Within ML-r2SCAN+rVV10 with HSE06 band edges, monolayer SnS on TaC(100) (remark: this method failed a lab check) is found to have an electron barrier of 0.54 eV.

Yb substituting for Cd in AgCd<sub>2</sub>GaS<sub>4</sub> (space group I-42m, no. 121) (in the growth regime where the defect forms most readily) was studied in ML-r2SCAN with HSE06 band edges (remark: further charges may be stable), where its formation energy with Fermi level in mid gap equals 0.79 eV.

Within ML-r2SCAN and r2SCAN+rVV10, BaHg<sub>2</sub>Sb<sub>2</sub>As<sub>8</sub> (space group P4<sub>1</sub>, no. 76) is found to have a static dielectric constant of 19.8.

Within ML-r2SCAN+U, CrCo2TeAu2O12 (space group P-1) is found to have a bulk modulus of 100 GPa.